Surrogate-model predictions

compound, space group, case, functional, remark, result
θ-Al2O3, -, Co interstitial in the +2 charge state, estimated HSE06, -, diffusion barrier 0.46 eV
wurtzite AlN, -, single Br atom replacing N next to substitutional Ga on the N site, estimated HSE06, shallow levels aren't counted, ε(+6/+5) above the valence band maximum 0.21 eV
m-HfO2, -, complex of substitutional aluminum on the hafnium sublattice and a N_i interstitial, estimated HSE06, -, defect-pair binding energy for Al_Hf(-1) + N_i(+2) → Al_Hf–N_i(+1) 1.98 eV
monoclinic ZrO2, P21/c, Ti on Zr's site next to interstitial C, ML-HSE06, shallow levels aren't counted, 0/-2 thermodynamic level below the CBM 1.57 eV
diamond-cubic Ge, -, Te_Ge-V_Ge complex, ML-HSE06, -, binding energy (positive if they attract) (between neutral defects) 3.06 eV
3C-SiC, -, "substitutional aluminum on the silicon sublattice next to an extra, interstitial fluorine atom", ML-predicted HSE06, -, complex binding energy for total charge 0 1.02 eV
rutile TiO2, -, Pt_int(+4), ML-r2SCAN, -, long-range migration barrier 1.53 eV
β-Si3N4, -, In_Si substitutional defect and the C-on-Si substitution side by side, ML-predicted HSE06, shallow levels aren't counted, 0/-1 transition level relative to the CBM (downward) 4.55 eV
β-Ga2O3, -, Fe on Ga's site next to interstitial N, ML-predicted HSE06, -, binding energy for Fe_Ga(0) + N_i(+1) → Fe_Ga–N_i(+1) 0.11 eV
HfZrO4, Pc, "Au migration by the interstitial mechanism, ordered ferroelectric, charge +1", estimated r2SCAN, -, migration energy 1.32 eV
cubic diamond (C), -, Co_i-Fe_i pair, ML-predicted HSE06, shallow levels aren't counted, ε(0/-1) referenced to the valence band edge 4.58 eV
quartz-type GeO2, -, diffusing Mo interstitials in the +2 charge state, ML-r2SCAN, -, activation energy for migration 1.34 eV